# Values estimated by a neural network for known or invented materials

When the (010) facet of GeInSe (C2/m, no. 12) is calculated with ML-RPBE, the DFT-RPBE OOH adsorption energy is 3.52 eV.
We ran ML-r²SCAN+rVV10 on TcCs2Cl5F (I4mm, no. 107) and found that its mh* is 5.7 m0.
We ran ML-r²SCAN on ordered Na0.5Li1.5ThGe3O9 (P-1, no. 2) and found that its high-frequency dielectric constant is 3.17.
We ran ML-HSE06 on a learned potential's paths on Br vacancy diffusion in LuTePbBr3 (Pnma, no. 62) (ion charge: -1, path: the easiest) and found that its Em is 0.55 eV.
We ran ML-HSE on Mg replacing Al in AlAgSe2 (I-42d, no. 122) (remark: further charges may be stable) and found that its (0/-) level relative to the valence band maximum is 0.11 eV.
When AuFe7K8F32 (Cmcm, no. 63) is calculated with ML-r²SCAN, the formation enthalpy is -2.73 eV atom⁻¹.
We ran ML-r²SCAN on ZnAgF4 (P21/c, no. 14) and found that its CBM effective mass is 11.1 m0.
We ran ML-r²SCAN on the (110) facet of YF3 (Cmcm, no. 63) and found that its valence band maximum below the vacuum level is 9.22 eV.
We ran ML-HSE on ScF3 (Cmcm) and found that its high-frequency dielectric constant is 2.18.
We ran ML-r²SCAN with HSE06 band edges on a Mn self-interstitial in Sn3MnLi8O8 (P-1, no. 2) (remark: further charges may be stable) and found that its (+/0) level relative to the valence band maximum is 1.94 eV.
We ran ML-HSE06 on a learned potential's paths on La vacancy diffusion in VLaS4 (I41/amd, no. 141) (ion charge: 3, path: the easiest) and found that its Em is 1.38 eV.
We ran an ML model of the study of a defect (r²SCAN, against HSE06's band edges) on Na in an interstitial position in TaZn2N3 (Cmc21, no. 36) (remark: further charges may be stable) and found that its defect formation energy at mid-gap under the most favorable growth conditions is 1.91 eV.
We ran ML-HSE06+SOC on AlAs0.5625Sb0.4375/Si0.625Ge0.375 on Si0.5Ge0.5(001) (remark: this method failed a lab check) and found that its band offset VBM(AlAs0.5625Sb0.4375) − VBM(Si0.625Ge0.375) is 0.13 eV.
We ran ML-r²SCAN on a Ni2In/c-BN (001) Schottky contact and found that its specific interfacial energy is 4.21 J/m2.
We ran ML-r²SCAN+rVV10 on a-Ge23Sb17Se60 (remark: a learned potential made the glass) and found that its ΔEf is -0.18 eV atom⁻¹.
We ran ML-r²SCAN+rVV10 with HSE06 band edges on Fm-3m TiC(100) on F-43m AlAs(110) (remark: this method failed a lab check) and found that its Ec − EF at the interface is 0.82 eV.